Approximate values from a learned model (not simulated directly):

crystal & space group & theory & result \\
\hline
Cu3Cd3Zn6Nb2Na3Se17 & P21/c & ML-r2SCAN with spin–orbit coupling & r2SCAN band gap with spin-orbit coupling 0.9 eV \\
Zn13V3NbZr9Hf6 & P4/mmm & ML-DFT (r2SCAN) & average interband ε₂ between 800 and 2500 nm 35 \\
tetragonal Bi2O2Te(103) on cubic CdSe(110) & - & ML-r2SCAN+rVV10 & interface dipole -0.6 eV \\
W8Nb20TiLa3 & Cmm2 & ML-DFT (r2SCAN) & absorptive part of the interband relative permittivity at 0.5 eV 139 \\